Within ML-r2SCAN+rVV10 with HSE06 band edges, CaPtO3 (010) [Cmcm] deposited on TiS3 (10-1) [P21/m] is found to have a valence offset (film less substrate) of -0.48 eV. Within ML-r2SCAN+rVV10 with HSE06 band edges, ZnTe (100) [F-43m] deposited on SnTe (100) [Fm-3m] is found to have a valence offset (film less substrate) of -0.60 eV. Within ML-r2SCAN+rVV10 with HSE06 band edges, BaB2Se6 (001) [Cmce] deposited on CuAlSe2 (110) [I-42d] is found to have a valence offset (film less substrate) of -0.41 eV. Within ML-r2SCAN+rVV10 with HSE06 band edges, SiO2 (110) [I-42d] deposited on Bi4O7 (010) [P-1] is found to have a valence offset (film less substrate) of -2.79 eV. Within ML-r2SCAN+rVV10 with HSE06 band edges, InN (11-20) [P63mc] deposited on KNbO3 (100) [Amm2] is found to have a valence offset (film less substrate) of 2.03 eV. Within ML-r2SCAN+rVV10 with HSE06 band edges, PdSe (001) [P42/mbc] deposited on Ag3PO4 (100) [P-43n] is found to have a valence offset (film less substrate) of 0.54 eV. Nd2O2Te (101) [I4/mmm] deposited on Ba2ZnN2 (001) [I4/mmm] was studied in ML-r2SCAN+rVV10 with HSE06 band edges (remark: 4f levels left out), where its valence offset (film less substrate) equals -0.12 eV. Cmc21 SrBi2Ta2O9(110) on P63/mmc Na3P(0001) was studied in ML-r2SCAN+rVV10 with HSE06 band edges, where its valence offset (film less substrate) equals -2.88 eV. Within ML-r2SCAN+rVV10 with HSE06 band edges, AlAsO4 (0001) [P3121] deposited on Ba3P4 (110) [Fdd2] is found to have a valence offset (film less substrate) of -4.74 eV. Within ML-r2SCAN+rVV10 with HSE06 band edges, InSe (0001) [P-6m2] deposited on TiO2 (110) [P42/mnm] is found to have a valence offset (film less substrate) of 2.44 eV. Within ML-r2SCAN+rVV10 with HSE06 band edges, I4/mmm Ba3In2O6(001) on Fd-3m Si(100), fit 3 is found to have a valence offset (film less substrate) of -1.77 eV. I-42d AgAlTe2(101) on F-43m InP(110) was studied in ML-r2SCAN+rVV10 with HSE06 band edges, where its valence offset (film less substrate) equals 0.15 eV.